ML estimates for known or invented materials (not calculations)

ML-r2SCAN+rVV10 run on BaGaBi (space group P3m1, No. 156) finished: estimated bandgap = 0.09 eV
ML-r2SCAN+U run on Ba₃NiSb₂O₉ (space group P6₃mc, No. 186) finished: estimated bandgap = 2.56 eV
ML-DFT-r2SCAN run on Ca₂Au₆In (space group P3̄m1, No. 164) finished: estimated bandgap = 0.00 eV
ML-r2SCAN+U run on Na₃NiPd₂O₆ (space group C2/m, No. 12) finished: estimated bandgap = 0.00 eV